To the reader: each result here is what a machine-learned model estimates the named functional would give, not a calculation or measurement. Some random noise has been added.

The short answer is that the surrogate HSE06 defect-pair binding energy (all species neutral, positive for attraction) for substitutional H on the Ge site adjacent to interstitial Ti in Ge (Fd-3m) is about 2.58 eV.
Surrogate r2SCAN best-site segregation energy (interface minus semiconductor interior) for the Na_i defect at the Si(001) face beneath a layer of Mg (hcp) (remark: an idealized interface): about -0.9 eV.
We consider germanium containing interstitial F attached to the In2V cluster, for which the surrogate HSE06 attachment energy (one extra neutral interstitial joining a neutral cluster, positive if bound) is 1.9 eV.
The surrogate r2SCAN value of the interface segregation energy (referenced to the dopant inside the semiconductor, negative if the best interface site attracts it) for one As atom in place of a host Si atom at the interface between Pt and SiGe(001) (remark: an idealized interface) is -0.9 eV.
Modelling one Pd atom in an interstitial position at the buried interface of Mo-covered Si(110) (remark: an idealized interface) with surrogate r2SCAN, one finds that the interface segregation energy (lowest-energy interface site minus semiconductor bulk site) is -2.0 eV.
Q: What is the surrogate r2SCAN+rVV10 separation energy per unit area (after relaxation, impurity kept on the side that minimizes the energy) for a film of Mo(110) on La2SiO5(100) (X1 oxyorthosilicate structure) with 1.2e15 Al atoms per square centimetre at the interface (remark: this method failed a lab check: a work of adhesion's change between two substrates)? A: 1.43 J/m2.
Our surrogate r2SCAN+rVV10 estimate of the work of separation after relaxation for the interface between V(110) and Y2O3(110) (bixbyite structure) containing 3.8 atoms/nm² of N (remark: this method failed a lab check: a work of adhesion's change between two substrates) is 1.65 J/m².
Our surrogate HSE06 estimate of the defect-defect binding energy for a single Br atom replacing Si and an interstitial Ni atom on neighbouring sites in silicon (remark: all defects neutral) is 1.29 eV.
